These calculated values have been blurred a little, so none is exact.

The table lists the approximate DFT-r2SCAN (0/+1) defect level above the top of the valence band for a pair made of a Be-for-Si substitution and a Sc-for-Si substitution in 4H-silicon carbide (remark: Be_Si–Sc_Si(+1) can rearrange into a lower defect; Be_Si–Sc_Si can rearrange into a lower defect) as -0.4 eV.
The (+1/+2) defect level above the top of the valence band obtained with approximate DFT-r2SCAN for As on B's site next to As on B's site in cubic BAs (F-43m) is 0.7 eV.
What does approximate DFT-HSE06 give for the (0/+1) defect level above the top of the valence band of a pair made of a S-for-N substitution and the B vacancy in zincblende boron nitride (remark: S_N–v_B(0) has rearranged away from the named sites)? about 0.45 eV.
At the approximate DFT-HSE06 level, the (−1/0) defect level above the top of the valence band for the S vacancy in zincblende zinc sulfide (F-43m) is 3.2 eV.
The predicted (+1/+2) defect level above the top of the valence band for B on C's site next to interstitial F in 4H-SiC (P63mc), using approximate DFT-r2SCAN, is about -0.44 eV.
The approximate DFT-r2SCAN result for the (0/+1) defect level above the top of the valence band of a C-for-N substitution in h-boron nitride is 0.0 eV.
As for a pair made of an In-for-Hf substitution and F in an interstitial position in baddeleyite-type hafnium oxide (remark: In_Hf–F_i(0) can rearrange into a lower defect; the host may rearrange around In_Hf–F_i(0); In_Hf–F_i can rearrange into a lower defect), the (−2/0) defect level above the top of the valence band with approximate DFT-r2SCAN comes out at 1.43 eV.
Approximate DFT-HSE06 | a pair made of an Al-for-Hf substitution and a Si-for-Hf substitution in HfZrO$_{4}$ (HZO) (Pc, ordered alloy) | (−1/0) defect level above the top of the valence band | 1.04 eV
Approximate DFT-r2SCAN puts the (0/+1) defect level above the top of the valence band for a pair made of an O-for-F substitution and H in an interstitial position in CaF$_{2}$ (calcium fluoride) (Fm-3m) at 1.11 eV.
The approximate DFT-HSE06 value of the (−1/0) defect level above the top of the valence band for a pair made of an O-for-Se substitution and a Re-for-W substitution in 2H-tungsten diselenide (P6$_{3}$/mmc) is about 0.79 eV.
Approximate DFT-r2SCAN puts the (−1/+1) defect level above the top of the valence band for a pair made of a S-for-C substitution and N in an interstitial position in 4H-silicon carbide (P6$_{3}$mc) at about 2.86 eV.
In the case of a pair made of a Ga-for-Zr substitution and a Ti-for-Zr substitution in monoclinic zirconia, the (−2/−1) defect level above the top of the valence band from approximate PBE0 is about 4.27 eV.
